# Output of a DFT surrogate for known or invented materials (not calculations)

When a (30-31) slab of Hf7Zr7Cr6Au28C (P6/mmm) is calculated with ML-r2SCAN, the surface energy σ is 1.6 J/m^2.
When the junction between AlxGa1−xSb (x = 0.375) and HgxZn1−xTe (x = 0.0625) on GaSb(001) is calculated with ML-HSE06+SOC (remark: this method failed a lab check), the valence band offset (first layer relative to the second layer) is 0.5 eV.